Machine-learning estimates, not calculations

1. CaNb2O4(100) [Pbcm] with a CoGa(110) [Pm-3m] overlayer: estimated r2SCAN+rVV10 (remark: this method failed a lab check: work of separation) interfacial work of separation 1.74 J m⁻²
2. LaSeF(10-12) [P63/mmc] with a RbSmO2(10-11) [R-3m] overlayer: estimated r2SCAN+rVV10 interfacial work of separation 0.83 J m⁻²
3. YCu5(10-10) [P6/mmm] with a Ti2InN(0001) [P63/mmc] overlayer: estimated r2SCAN+rVV10 interfacial work of separation 3.6 J m⁻²
4. Ge(100) [Fd-3m] with an Ir(110) [Fm-3m] overlayer: estimated r2SCAN+rVV10 (remark: this method failed a lab check: work of separation) interfacial work of separation 4.21 J m⁻²
5. Fm-3m HgPo(100) on Pm-3m BaSnO3(100): estimated r2SCAN+rVV10 (remark: this method failed a lab check: work of separation) interfacial work of separation 0.67 J m⁻²
6. InP(111)A [F-43m] with a Co2MnSn(111) [Fm-3m] overlayer: estimated r2SCAN+rVV10 (remark: this method failed a lab check: work of separation) interfacial work of separation 2.87 J m⁻²
7. Ba2NF(10-14) [R-3m] with a Na(110) [Im-3m] overlayer: estimated r2SCAN+rVV10 (remark: this method failed a lab check: work of separation) interfacial work of separation 0.34 J m⁻²
8. NbN(10-11) [P-6m2] with a NbO(100) [Pm-3m] overlayer: estimated r2SCAN+rVV10 interfacial work of separation 3.82 J m⁻²